| Formula | Space group | Functional | B_0 [GPa] |
|---|---|---|---|
| cubic Ba₂NiBiN | F-43m | ML-r²SCAN | 48.6 |
| triclinic C₆H₁₅F₄NS | P-1 | ML-r2SCAN+rVV10 | 12.6 |